Neural-network predictions.

1. Ru (0001)–1L α-In₂Se₃ (tetrahedral In down) interface: ML-r²SCAN+rVV10 work per unit area to rigidly separate the interface 2.20 J/m^2
2. Sn (100)–1L GaTe interface: ML-r²SCAN+rVV10 work per unit area to rigidly separate the interface 0.32 J/m^2
3. Zr (0001)–1L MoSe₂ interface: ML-r²SCAN+rVV10 work per unit area to rigidly separate the interface 2.21 J/m^2
4. monolayer PtS2 on TiSe2: ML-r²SCAN+rVV10 work per unit area to rigidly separate the interface 0.29 J/m^2
5. monolayer MoSSe (S side down) on Cd(0001): ML-r²SCAN+rVV10 work per unit area to rigidly separate the interface 0.51 J/m^2
6. Pt₃Sn (111)–1L GaTe interface: ML-r²SCAN+rVV10 work per unit area to rigidly separate the interface 0.92 J/m^2
7. monolayer PbI2 on VTe2: ML-r²SCAN+rVV10 work per unit area to rigidly separate the interface 0.20 J/m^2
8. As (011̄2)–1L SnSe₂ interface: ML-r²SCAN+rVV10 work per unit area to rigidly separate the interface 0.35 J/m^2
9. monolayer WSSe (S side down) on PtTe: ML-r²SCAN+rVV10 work per unit area to rigidly separate the interface 0.33 J/m^2
10. PtTe–1L h-BN interface: ML-r²SCAN+rVV10 work per unit area to rigidly separate the interface 0.26 J/m^2
11. Sc (0001)–1L Bi₂Se₃ interface: ML-r²SCAN+rVV10 work per unit area to rigidly separate the interface 5.70 J/m^2
12. monolayer GaS on Ta(100): ML-r²SCAN+rVV10 work per unit area to rigidly separate the interface 6.08 J/m^2
13. TiTe₂–1L h-BN interface: ML-r²SCAN+rVV10 work per unit area to rigidly separate the interface 0.25 J/m^2
14. HfSiS–1L SnS interface: ML-r²SCAN+rVV10 work per unit area to rigidly separate the interface 0.35 J/m^2
15. PdTe₂–1L phosphorene interface: ML-r²SCAN+rVV10 work per unit area to rigidly separate the interface 0.33 J/m^2
16. monolayer ZrS2 on Nb(110): ML-r²SCAN+rVV10 work per unit area to rigidly separate the interface 2.94 J/m^2